Surrogate-model predictions for possibly hypothetical materials

Formula & Space group & System & Method & Result \\
\hline
Mo₆Cr₂₀TaC₇ & R3 & (11-23) face & ML-RPBE & CO adsorption energy (RPBE) -2.31 eV \\
PtZn₄Ge₃ & Pmm2 & (001) face & ML-r2SCAN & H adsorption energy (r2SCAN) 0.01 eV \\